Learned estimates of DFT results for known or invented materials (not simulated directly)

## I4/mcm Mo5Ge3(100) on C2/m HgCdO2(11-1)
ML-r2SCAN+rVV10 with HSE06 band edges results
remark: this method failed a lab check
Schottky barrier to the conduction band: -0.02 eV

## PbTe(100) with a Sb(0001) overlayer
ML-r2SCAN+rVV10 with HSE06 band edges results
remark: this method failed a lab check
Schottky barrier to the conduction band: -0.14 eV

## MgI2(0001) with a Co2Si(101) overlayer
ML-r2SCAN+rVV10 with HSE06 band edges results
remark: this method failed a lab check
Schottky barrier to the conduction band: 1.09 eV

## Ca3BN3(110) with an Ag(100) overlayer
ML-r2SCAN+rVV10 with HSE06 band edges results
remark: this method failed a lab check
Schottky barrier to the conduction band: 0.66 eV

## Fm-3m Cu(100) on Pna21 ZnCl2(010)
ML-r2SCAN+rVV10 with HSE06 band edges results
remark: this method failed a lab check
Schottky barrier to the conduction band: 2.03 eV

## CuCrO2(11-20) with a BaMoO3(100) overlayer, coincidence cell 3
ML-r2SCAN+rVV10 with HSE06 band edges results
remark: this method failed a lab check
Schottky barrier to the conduction band: 1.66 eV

## cubic HfO2(111) with a Fe4N(110) overlayer
ML-r2SCAN+rVV10 with HSE06 band edges results
remark: this method failed a lab check
Schottky barrier to the conduction band: 1.68 eV

## P-6m2 NbN(10-10) on I-4 ZnGa2S4(100)
ML-r2SCAN+rVV10 with HSE06 band edges results
remark: this method failed a lab check
Schottky barrier to the conduction band: 1.41 eV

## MgAl2O4(110) with an Au(100) overlayer
ML-r2SCAN+rVV10 with HSE06 band edges results
remark: this method failed a lab check
Schottky barrier to the conduction band: 3.89 eV

## TaRuSb(110) with a Ba2Nb5O9(001) overlayer
ML-r2SCAN+rVV10 with HSE06 band edges results
remark: this method failed a lab check
Schottky barrier to the conduction band: 0.72 eV

## hexagonal CdSe(10-10) with a PdCoO2(0001) overlayer
ML-r2SCAN+rVV10 with HSE06 band edges results
remark: this method failed a lab check
Schottky barrier to the conduction band: 0.01 eV

## ZnIn2Se4(001) with a Ni3Sn4(001) overlayer, coincidence cell 4
ML-r2SCAN+rVV10 with HSE06 band edges results
remark: this method failed a lab check
Schottky barrier to the conduction band: 0.56 eV

## InF3(01-12) with a ScSe(100) overlayer
ML-r2SCAN+rVV10 with HSE06 band edges results
remark: this method failed a lab check
Schottky barrier to the conduction band: 0.04 eV

## P42/mnm RuO2(100) on F-43m GaP(100)
ML-r2SCAN+rVV10 with HSE06 band edges results
remark: this method failed a lab check
Schottky barrier to the conduction band: 1.68 eV

## B6As(01-12) with an Ir2Si(010) overlayer
ML-r2SCAN+rVV10 with HSE06 band edges results
remark: this method failed a lab check
Schottky barrier to the conduction band: 1.60 eV

## Pd3P2S8(0001) with a LiTl(100) overlayer
ML-r2SCAN+rVV10 with HSE06 band edges results
remark: this method failed a lab check
Schottky barrier to the conduction band: 0.58 eV